None of the values below was calculated or measured; each is a machine-learned estimate of what the named method would yield. Some random noise has been added.

The ML-predicted DFT-HSE06 pairing energy for neutral pair from neutral constituents (energy released on pairing) for a vacancy of Ca next to Zn on Ca's site in CaF2 (Fm-3m) is 0.91 eV.
Checked the ML-predicted DFT-HSE06 interstitial detachment energy (cost of moving the added interstitial far from the cluster, all species neutral) for the complex formed when an extra Al atom between lattice sites joins a monovacancy with one C substituted in its first shell in diamond cubic Si (Fd-3m) and got 6.84 eV.
The ML-predicted DFT-r2SCAN number for the relaxed adhesion energy (work per area to split the interface, minimized over which surface keeps the impurity) of TiSi-terminated Ti₅Si₃(10-11) covered first with 2/3 ML of B and then with Ag(111) (remark: not checked against measurements) is 1.27 J m⁻².
Note that the ML-predicted DFT-HSE06 binding energy E_b (energy released on pairing) for neutral defects for Ag on Si's site next to Sb on C's site in 3C-SiC (F-43m) is 2.7 eV.
Evaluating the interface segregation energy for one Ge atom in place of a host Si atom where Li meets Si(001) (remark: an idealized interface) with ML-predicted DFT-r2SCAN gives -0.13 eV.
Applied to a nearest-neighbor H_{O}–O_{i} pair in anatase (TiO2), ML-predicted DFT-HSE06 gives the binding energy of the complex (neutral pair from neutral constituents, positive = bound) as 3.6 eV.
The predicted binding energy (positive if they attract) (between neutral defects) for a C–Au defect pair (C<sub>i</sub>–Au<sub>i</sub>) in AlAs, using ML-predicted DFT-HSE06, is 1.32 eV.
ML-predicted r2SCAN+rVV10 | a layer of Al(111) on a substrate of VB(101) with N at a dose of 2.2e14 cm^-2 sandwiched between them (remark: this method has passed no lab check, and failed one on pairs that react) | impurity-modified work of separation | 3.0 J m⁻²
Using ML-predicted DFT-HSE06, we find that the binding energy of the complex (positive = bound) for neutral defects for a vacancy of Si next to interstitial Na in α-quartz SiO2 (P3221) is 5.3 eV.
Our ML-predicted DFT-r2SCAN estimate of the relaxed work of adhesion for Ta(110)/Sr-terminated SrHfO₃(101) with Mg at an areal density of 13.6 nm^-2 between film and substrate (remark: not checked against measurements) is about 0.91 J m⁻².
The binding energy (positive if they attract) (between neutral defects) for the sulfur–manganese complex (Sᵢ–Mnᵢ) in Si, according to ML-predicted DFT-HSE06, is 0.8 eV.
System: a pair made of gold substituting for titanium and a manganese interstitial defect in anatase (titania); functional: ML-predicted DFT-HSE06; Eb (neutral pair from neutral constituents, isolated defects minus complex): 3.9 eV.
For Ba on Ge's site next to Li on Ge's site in diamond-cubic Ge (Fd-3m), the ML-predicted DFT-HSE06 E_bind for neutral pair from neutral constituents (energy cost of separating the pair) is 2.63 eV.
